Output of a DFT surrogate for real and hypothetical materials (not calculations):

Crystal	Symmetry	Method	Hole mass [m_e]
VNb3(AsO4)6	P1	ML-r²SCAN+U	35